Output of a DFT surrogate for known or invented materials.

amorphous Ca70Al20Ta7Si3 oxide
functional: ML-r2SCAN with HSE06's shift
remark: a learned potential made the glass; this method failed a lab check
estimated Tauc gap: 5.1 eV

LaMg3Bi3 (R-3, rhombohedral), Ca_{La}
functional: ML-r2SCAN+rVV10 with HSE06 band edges
remark: further charges may be stable
ε(1−/0) − Ev: 0.0 eV

Hf3Te2(001)/Lu2Si2O7(010) interface
functional: ML-r2SCAN+rVV10 with HSE06 band edges
remark: this method failed a lab check
electron Schottky barrier: 4.4 eV

Sc2Fe3Ga (R-3m, rhombohedral)
functional: ML-DFT-r2SCAN
room-temperature resistivity: 38 μΩ·cm